Estimates for ideal, clean interfaces

- Fm3̄m Au(110)/Im3̄m Na(110) interface: estimated r2SCAN+rVV10 work of separation 1.86 J/m²
- Pm-3n W(100) on P21/m Zn3Mo2O9(101): estimated r2SCAN+rVV10 (remark: this method failed a lab check: work of separation) work of separation 2.03 J/m²
- I4/mmm Y2BiO2(101) on Fm-3m Al(110): estimated r2SCAN+rVV10 work of separation 1.26 J/m²
- Pm3̄m TiRe(111)/P4/mbm Hf₃Si₂(111) interface: estimated r2SCAN+rVV10 work of separation 4.73 J/m²
- Fm-3m Co(110) on P6/mmm NdGa2(10-11): estimated r2SCAN+rVV10 work of separation 3.32 J/m²
- I4₁/amd Mo₂N(001)/Fm3̄m ScSe(100) interface: estimated r2SCAN+rVV10 work of separation 1.73 J/m²
- P3̄m1 La₂O₂S(011̄1)/R3̄m NaErS₂(101̄4) interface: estimated r2SCAN+rVV10 work of separation 1.06 J/m²
- Pm3̄m ScPd₃(110)/P6₃mc MoN(101̄0) interface: estimated r2SCAN+rVV10 work of separation 3.36 J/m²
- Cmcm YSi(010)/Pbcn W₂C(101) interface: estimated r2SCAN+rVV10 work of separation 2.65 J/m²
- Pm3̄m ScRh₃(100)/Pm3̄m ErMg(100) interface: estimated r2SCAN+rVV10 work of separation 4.58 J/m²
- I4₁/amd ThCl₄(001)/Pnma Sb₂Se₃(100) interface: estimated r2SCAN+rVV10 work of separation 0.24 J/m²
- P4/mmm FeNi(001)/I4₁/a SrMoO₄(001) interface: estimated r2SCAN+rVV10 (remark: this method failed a lab check: work of separation) work of separation 1.57 J/m²
- P4/nmm PaAs2(001) on I-4 ZnGa2Te4(001): estimated r2SCAN+rVV10 (remark: this method failed a lab check: work of separation) work of separation 0.74 J/m²
- Fm3̄m Ir₂P(100)/P6₃/mmc Ta₄AlC₃(0001) interface: estimated r2SCAN+rVV10 work of separation 6.67 J/m²
- Fm-3m DyH2(111) on P6/mmm SrAg5(10-10): estimated r2SCAN+rVV10 work of separation 1.55 J/m²
- Al3Sc(111) on MoSi-ended Mo3Si(001) (A15 structure): estimated r2SCAN+rVV10 (remark: this method has passed no lab check, and failed one on pairs that react) work of separation 3.16 J/m²
- P6/mmm VB₂(101̄2)/I4/mmm Sr₄P₂O(001) interface: estimated r2SCAN+rVV10 (remark: this method failed a lab check: work of separation) work of separation 1.64 J/m²
- R3̄c Ti₂O₃(011̄2)/R3̄c Cr₂O₃(011̄2) interface: estimated r2SCAN+rVV10 (remark: this method failed a lab check: work of separation) work of separation 3.55 J/m²
- YTaO₄(010) covered by Pt₃Sn(111): estimated r2SCAN+rVV10 (remark: this method failed a lab check: a work of adhesion's change between two substrates) work of separation 0.66 J/m²
- Fm-3m CoSi2(110) on Pnma GeSe(001): estimated r2SCAN+rVV10 (remark: this method failed a lab check: work of separation) work of separation 1.06 J/m²
- Fm3̄m Al(111)/Pnnm CaBr₂(110) interface: estimated r2SCAN+rVV10 (remark: this method failed a lab check: work of separation) work of separation 0.21 J/m²
- P4/nmm ThOTe(001)/R3̄m KSmS₂(0001) interface: estimated r2SCAN+rVV10 work of separation 0.2 J/m²
- Pm-3n Mo3Ga(110) on I-42d CuBS2(101): estimated r2SCAN+rVV10 (remark: this method failed a lab check: work of separation) work of separation 3.14 J/m²
- Pm3̄m HoRh(110)/P2₁/c MoO₂(101̄) interface: estimated r2SCAN+rVV10 work of separation 2.85 J/m²